Machine-learning estimates for real and hypothetical materials (not simulated directly):

ScSeF in Cmcm by ML-r2SCAN meta-GGA → hole effective mass mp* 0.47 m_e
ZrGaTi2 in P4/mmm, (0 0 1) surface plane by ML-DFT (PBEsol) → WF 3.78 eV
amorphous Zr66Ni24Mg10 by ML-r2SCAN meta-GGA (remark: a learned potential made the glass) → density 6.48 g/cm3
Cs16Mg7ScGe32 in Cmc21, at 300 K by ML-r2SCAN meta-GGA → isotopically pure κph 0.38 W/(m K)
AlTi2SbO8 in C222, (1 0 1) surface plane by ML-r2SCAN meta-GGA → surface energy per unit area 1.10 J/m2
orthorhombic CaAg(001)/rhombohedral Bi2Te3(0001) Schottky contact by ML-r²SCAN+rVV10 with HSE06 band edges (remark: this method failed a lab check) → electron barrier height -0.77 eV
cubic Nb(110)/GaSe(0001) (P63/mmc) interface by ML-r²SCAN+rVV10 (remark: this method failed a lab check) → separation work 1.50 J/m2
LiGd2OF5 in I-4m2 by ML-r2SCAN meta-GGA → estimated band gap 5.21 eV
C18H48Si4Ge in R3 by ML-HSE06 hybrid DFT → estimated band gap 5.85 eV
Zr2CuGe4 in Cmcm by ML-r2SCAN meta-GGA → room-temperature resistivity 29.3 uOhm cm
K3Rb2Ta3Nb2P10O40 in R3m by ML-r2SCAN meta-GGA → hole effective mass mp* 10.5 m_e
Pm-3m NiAl(110) on C2/c SrSiO3(11-1) by ML-r²SCAN+rVV10 (remark: this method failed a lab check) → separation work 0.73 J/m2
MgPTe3 bilayer by ML-r²SCAN+rVV10 (remark: this method failed a lab check) → interfacial work of separation 0.247 J/m2
Nb2RhPt in I4/mmm by ML-r2SCAN meta-GGA → E_form -0.58 eV per atom
AgBr2Cl5 in P1 by ML-r²SCAN+rVV10 → bulk modulus B0 11.5 GPa
Sc6Ge2VS6 in Fm-3m by ML-HSE06 hybrid DFT → estimated band gap 0.00 eV